Surrogate-model predictions for materials that may not exist:

At the ML-DFT-r2SCAN level, hexagonal Sc3Rh2IrSn3 (#189) shows an interband ε2 at 1.25 eV of 11.4.
At the ML-DFT-r2SCAN level, monoclinic Zr9Cu6GeMo9Ru12 (#12) shows an interband ε2 at 1.25 eV of 43.3.
At the ML-r²SCAN+rVV10 level, tetragonal La9YGaSe9 (#139) shows an interband ε2 at 1.25 eV of 5.43.
According to ML-DFT-r2SCAN, orthorhombic ScSr4Pt (#65) has an interband ε2 at 1.25 eV of 20.1.
At the ML-DFT-r2SCAN level, cubic ScRuCrNb (#216) shows an interband ε2 at 1.25 eV of 25.1.
At the ML-DFT-r2SCAN level, Ca2Ga2AsP (Pmc21) shows an interband ε2 at 1.25 eV of 6.7.
At the ML-DFT-r2SCAN level, orthorhombic YHfCu6 (#25) shows an interband ε2 at 1.25 eV of 24.4.
According to ML-DFT-r2SCAN, cubic Y6Ni13Al4 (#229) has an interband ε2 at 1.25 eV of 34.6.
At the ML-DFT-r2SCAN level, monoclinic CrMn2GeN (#10) shows an interband ε2 at 1.25 eV of 27.9.
According to ML-DFT-r2SCAN, Ca2NiSn (P21/m) has an interband ε2 at 1.25 eV of 20.2.
At the ML-DFT-r2SCAN level, rhombohedral Cr2AuMg3 (#166) shows an interband ε2 at 1.25 eV of 30.5.
According to ML-DFT-r2SCAN, tetragonal Sr2SbC (#122) has an interband ε2 at 1.25 eV of 4.06.
According to ML-DFT-r2SCAN, orthorhombic PdPtZnAu (#47) has an interband ε2 at 1.25 eV of 22.0.
According to ML-r²SCAN+rVV10, orthorhombic MgIn10Sn12Pt3 (#71) has an interband ε2 at 1.25 eV of 53.9.
At the ML-DFT-r2SCAN level, orthorhombic Ni2Pt3Al2 (#72) shows an interband ε2 at 1.25 eV of 33.2.
According to ML-DFT-r2SCAN, orthorhombic Sr2Mg7Zn11Au3 (#62) has an interband ε2 at 1.25 eV of 40.4.
At the ML-DFT-r2SCAN level, orthorhombic Pd5PAg6 (#71) shows an interband ε2 at 1.25 eV of 27.0.
According to ML-DFT-r2SCAN, Ba6Li3Be12Si2Pd4 (P3m1) has an interband ε2 at 1.25 eV of 19.1.
According to ML-DFT-r2SCAN, orthorhombic Sr3Pd4Bi4 (#71) has an interband ε2 at 1.25 eV of 16.2.
According to ML-DFT-r2SCAN, ScHfAg4Ga2 (P-6m2) has an interband ε2 at 1.25 eV of 20.6.
At the ML-DFT-r2SCAN level, orthorhombic HfTiMn (#65) shows an interband ε2 at 1.25 eV of 31.1.
At the ML-DFT-r2SCAN level, hexagonal ordered La2YAl0.5Ga1.5Pt2 (#194) shows an interband ε2 at 1.25 eV of 30.0.
At the ML-DFT-r2SCAN level, YZnPt4Al2 (P-6m2) shows an interband ε2 at 1.25 eV of 28.9.
According to ML-DFT-r2SCAN, orthorhombic La6InCu2Au6 (#71) has an interband ε2 at 1.25 eV of 30.0.